Estimates from a network trained on simulations

ML-r²SCAN run on amorphous Ta47B27Al26 (remark: a learned potential made the glass; the modulus is about 15% above a fully relaxed glass's) finished: E-modulus = 207 GPa
ML-r²SCAN run on amorphous Co72Si2P26 (at.%) (remark: a learned potential made the glass; the modulus is about 15% above a fully relaxed glass's) finished: E-modulus = 175 GPa
ML-r2SCAN+rVV10 run on amorphous Si30Sb5Te10Se55 (at.%) (remark: a learned potential made the glass) finished: E-modulus = 13.8 GPa
ML-r2SCAN+rVV10 run on amorphous (SnO2)0.817(Ga2O3)0.13(Ta2O5)0.03(In2O3)0.024 (remark: a learned potential made the glass) finished: E-modulus = 128 GPa
ML-r2SCAN+rVV10 run on amorphous B61C25N14 at 2.160 g/cm³ (remark: a learned potential made the glass) finished: E-modulus = 238 GPa
ML-r²SCAN run on amorphous Co79Nb21 (at.%) (remark: a learned potential made the glass; the modulus is about 15% above a fully relaxed glass's) finished: E-modulus = 159 GPa
ML-r2SCAN+rVV10 run on amorphous C70H30 (2.156 g/cc) (remark: a learned potential made the glass) finished: E-modulus = 228 GPa
ML-r2SCAN+rVV10 run on amorphous SnO2–Ga2O3 (91.9 mol% SnO2, 8.1 mol% Ga2O3) (remark: a learned potential made the glass) finished: E-modulus = 130 GPa